{"formula": "SrAs2O6", "sg": "P21", "xc": "ML-r2SCAN", "effective mass of the hole polaron [m0]": 15}
{"formula": "SrSi6N8", "sg": "Imm2", "xc": "ML-r2SCAN", "effective mass of the hole polaron [m0]": 5}